Surrogate-model predictions

1. fcc Rh(111)/tetragonal Ta2Ni(211) stack: ML-estimated r2SCAN+rVV10 work of separation 6.19 J/m²
2. rhombohedral Ni3Se2(10-11)/cubic CdTe(100) stack: ML-estimated r2SCAN+rVV10 (remark: this method failed a lab check: work of separation) work of separation 0.42 J/m²